Machine-learning estimates, not calculations

1. monoclinic Ga2O3, Si at the O position paired with F at the O position: ML-DFT-HSE06 binding energy (positive if they attract) (between neutral defects) 1.31 eV
2. monoclinic HfO2 (space group P21/c), Ti on Hf's site next to interstitial Cu: estimated DFT-HSE06 binding energy (positive if they attract) (Ti_Hf(-1) + Cu_i(0) → Ti_Hf–Cu_i(-1)) 0.85 eV
3. wurtzite GaN, Ga vacancy defect paired with Mg at the Ga position: surrogate DFT-HSE06 binding energy (positive if they attract) (between neutral defects) 1.15 eV
4. monoclinic ZrO2 (space group P21/c), Mg on Zr's site next to Si on O's site: ML-DFT-HSE06 (remark: shallow levels aren't counted) transition level above valence band (+4/+2) 2.57 eV
5. HfZrO4 (space group Pc), Ta at the Hf position paired with Ge at the Hf position, long-range-ordered alloy: ML-predicted DFT-HSE06 (remark: shallow levels aren't counted) transition level above valence band (-2/-3) 5.31 eV
6. MgO (space group Fm-3m), Zr at the Mg position paired with Ga at the Mg position: ML-predicted DFT-HSE06 (remark: shallow levels aren't counted) transition level above valence band (+1/0) 5.31 eV
7. InGaZnO4 (space group P2/m), Zn-on-Ga antisite paired with Sr at the Ga position, long-range-ordered alloy: ML-predicted DFT-HSE06 (remark: shallow levels aren't counted) transition level above valence band (-1/-2) 1.3 eV
8. diamond-cubic Ge, Mn interstitial defect paired with a Fe interstitial defect: ML-predicted DFT-HSE06 (remark: shallow levels aren't counted) transition level below conduction band (+2/+1) 0.56 eV
9. 4H-SiC (space group P63mc), B on C's site next to vanadium (V, which isn't a vacancy) on C's site: estimated DFT-HSE06 binding energy (positive if they attract) (B_C(0) + vanadium_C(+1) → B_C–vanadium_C(+1)) 0.94 eV
10. GaAs (space group F-43m), P migration by the vacancy mechanism, zinc-blende, on As's site, paired with a vacancy of As, charge -3: estimated DFT-r2SCAN migration barrier 2.76 eV
11. TiO2 (space group I41/amd), F migration by the interstitial mechanism, anatase, charge -1: ML-predicted DFT-r2SCAN migration barrier 0.58 eV
12. La2O3 (space group P-3m1), interstitial vanadium diffusion, hexagonal, +3 charge state: ML-predicted DFT-r2SCAN migration barrier 1.55 eV